README: all listed values are machine-learned estimates of what the stated method would give and should not be cited as calculations or measurements. Some random noise has been added.

[estimated r2SCAN] The work of separation for W(110) bonded to rutile-type IrO₂(100) with 2/3 ML of hydrogen in between (remark: not checked against measurements) is 3.0 J/m2.
In this work, the work of separation (relaxed, with the impurity staying on whichever surface gives the lower energy) for Ag(001) deposited over 2.5 nitrogen atoms per square nanometre on rock salt-type TiN(001) (remark: not checked against measurements) at the estimated r2SCAN level is 0.9 J/m2.
The separation energy per unit area (after relaxation, impurity kept on the side that minimizes the energy) that estimated r2SCAN assigns to an interface holding 3.1 nitrogen atoms per square nanometre between Au(001) and rhenium diboride-type ReB₂(10-10) (remark: not checked against measurements) is 2.1 J/m2.
Checked the estimated HSE06 overall cluster binding energy (all species neutral, positive when more stable than the fully separated parts) for the Ge3SeV complex in diamond cubic elemental silicon and got 4.1 eV.
The estimated r2SCAN functional places the interfacial dopant segregation energy for one manganese atom in an interstitial position at the interface of CoSi (FeSi type) on Ge(111) (remark: an idealized interface) at -2.6 eV.
Based on estimated HSE06, the binding energy (positive if they attract) (between neutral defects) for manganese in an interstitial position adjacent to substitutional nitrogen in diamond-cubic Ge (Fd3̄m, cubic) is estimated at 3.0 eV.
System: Ta(110) on Ti-ended 211 MAX-type Ti₂AlN(0001) with 3.9 atoms/nm² of chlorine trapped beneath the film (remark: this method has passed no lab check, and failed one on pairs that react); functional: estimated r²SCAN+rVV10; relaxed separation work (lower of the values for leaving the impurity on the film or on the substrate): about 2.09 J/m2.
The estimated r²SCAN+rVV10 functional places the separation energy per unit area (after relaxation, impurity kept on the side that minimizes the energy) for W(110) bonded to Ga₂O₃(100) (β-gallia type) with 1/3 ML of hydrogen in between (remark: this method failed a lab check: a work of adhesion's change between two substrates) at 1.2 J/m2.
Estimated HSE06 puts the E_bind (neutral pair from neutral constituents, > 0 is attractive) for Fe_Si-V_N in β-N4Si3 (P6_3/m) at 4.52 eV.
Checked the estimated r2SCAN best-site segregation energy (interface minus semiconductor interior) for substitutional sulfur at the plane of contact between Rh₂Ge and SiGe(100) (remark: an idealized interface) and got about -2.1 eV.
